Task: estimate the ML-r²SCAN+rVV10 result for monolayer HfS$_{2}$ on a CoSi$_{2}$(111) electrode.
Answer: unrelaxed work of separation W$_{sep}$ 0.40 J/m^2

Task: estimate the ML-r²SCAN+rVV10 with HSE06 band edges result for monolayer PdSe$_{2}$ on a PdTe$_{2}$ electrode (remark: this method failed a lab check).
Answer: Schottky barrier to the conduction band 1.00 eV

Q: What does ML-r2SCAN give for the (001) face of CMo$_{2}$NbSi$_{2}$ (P4/mmm)?
A: The OH adsorption energy (r2SCAN) is -0.76 eV.

Task: estimate the ML-r²SCAN+U result for GaMo$_{2}$O$_{8}$Tl (P$\bar{3}$).
Answer: valence-band hole effective mass 4.1 m₀

Task: estimate the ML-HSE06 result for Rb2MgH2F2 (I4/mmm).
Answer: predicted band gap 4.94 eV

Q: What does ML-r²SCAN+rVV10 give for amorphous (WO$_{3}$)$_{0.83}$(CaO)$_{0.17}$ (remark: a learned potential made the glass)?
A: The formation energy E$_{f}$ is -2.40 eV/atom.

Q: What does ML-r²SCAN+D3 give for amorphous As$_{28}$Te$_{8}$S$_{64}$ (remark: a learned potential made the glass)?
A: The predicted bandgap energy with band tails omitted is 1.80 eV.

Task: estimate the ML-r²SCAN with HSE06's shift result for amorphous In$_{44}$Si$_{36}$Se$_{20}$ (remark: a learned potential made the glass; this method failed a lab check).
Answer: predicted optical band gap E$_{g}$ from the Tauc plot 0.59 eV